Surrogate-model predictions for materials that may not exist.

amorphous SiO2/HfO2 with an oxide layer of 75% Gd and 25% Na; ML-r2SCAN (remark: a learned potential made the glass; this method failed a lab check; the HfO2 is largely crystalline); change in threshold voltage -0.85 V